Sc<sub>0.12</sub>As<sub>0.34</sub>Se<sub>0.41</sub>O<sub>0.13</sub> glass; ML-HSE06 hybrid DFT (remark: a learned potential made the glass); estimated band gap (tail states excluded) 2.34 eV